Learned estimates of DFT results for possibly hypothetical materials:

We ran ML-r²SCAN on Mg4AuGe (P4/mmm) and found that its perceptual lightness L* is 68.6.
We ran ML-r²SCAN on LaCuZn2 (Cmcm) and found that its perceptual lightness L* is 82.7.
When ZrAu6Al (C2/m) is calculated with ML-r²SCAN, the perceptual lightness L* is 81.7.
When Mg7Pt2Al (P3m1) is calculated with ML-r²SCAN, the perceptual lightness L* is 86.4.
When SnRh6Al (P4/mmm) is calculated with ML-r²SCAN, the perceptual lightness L* is 85.7.
We ran ML-r²SCAN on La5PdAu2 (P-1) and found that its perceptual lightness L* is 83.4.
We ran ML-r²SCAN on Ca2Mg2TaSi2C4 (P3m1) and found that its perceptual lightness L* is 63.5.
When La5Ag3 (I4/mcm) is calculated with ML-r²SCAN, the perceptual lightness L* is 84.3.
When Sr4Pd2Sn3 (C2/m) is calculated with ML-r²SCAN, the perceptual lightness L* is 75.3.
We ran ML-r²SCAN on LaIn5 (P6/mmm) and found that its perceptual lightness L* is 88.9.
We ran ML-r²SCAN on Sc2Pt3GaSn4 (P-4m2) and found that its perceptual lightness L* is 78.7.
We ran ML-r²SCAN on Ir2CuInTa (Amm2) and found that its perceptual lightness L* is 76.2.